Estimates, from a fitted model

Columns: ML-estimated band gap [eV]; ML-estimated coefficient of thermal conductivity [W/(m K)]; ML-estimated Debye characteristic temperature [kelvin]; ML-estimated rigidity modulus [GPa]
Cs2Ni2S4Ti: 1.30, 1.3, 230, 19
BaO11Sb2V2: 2.38, 2.7, 360, 35
Sb0.5P0.5: 0.82, 9, 250, 28
Fe(IO3)2: 2.31, 2.3, 260, 23
Na4Ge1.8Si0.2Te5: 1.57, 0.59, 160, 9
Cd12Si17(Ga4O29)2: 5.00, 3.3, 510, 65
Ag3SBr0.71I0.29: 1.04, 0.24, 140, 11
La0.99Ce0.01I3: 3.26, 0.69, 140, 12